# Learned estimates of DFT results for real and hypothetical materials

ZrSi2(021) (Cmcm)/Ir(110) (Fm-3m) | ML-r2SCAN+rVV10 | ΔΦ (ZrSi2 relative to Ir): -0.12 eV
Ag3RhHfO5 (Cc) | ML-DFT (r2SCAN) | mass per unit volume: 8.33 g/cm^3